# Output of a DFT surrogate for materials that may not exist

nickel monoaluminide (110) on a rhenium trioxide-structured rhenium trioxide (110) substrate by ML-r²SCAN+rVV10 (remark: this method failed a lab check) => wetting angle 111 °
gold(111) on a Hf-ended orthorhombic perovskite-structured strontium hafnate (010) substrate by ML-r²SCAN+rVV10 (remark: this method failed a lab check) => wetting angle 101 °
Pd(111) on B-ended AlB2(0001) (aluminium diboride structure) by ML-r²SCAN+rVV10 (remark: this method failed a lab check) => wetting angle 1 °
barium(110) on a Ta-ended tantalum nitride (10−11) (tungsten carbide type) substrate by ML-r²SCAN+rVV10 (remark: this method failed a lab check) => wetting angle 0 °
palladium(111) on a rutile-structured iridium oxide (110) substrate by ML-r²SCAN+rVV10 (remark: this method failed a lab check) => wetting angle 81 °
platinum(111) on a B-ended aluminium diboride-structured vanadium diboride (0001) substrate by ML-r²SCAN+rVV10 (remark: this method failed a lab check) => wetting angle 18 °
potassium(110) on a δ-MoN-structured molybdenum mononitride (10−11) substrate by ML-r²SCAN+rVV10 (remark: this method failed a lab check) => wetting angle 0 °
AgMg(110) on a Zr-ended aluminium diboride-structured zirconium diboride (0001) substrate by ML-r²SCAN+rVV10 (remark: this method failed a lab check) => wetting angle 0 °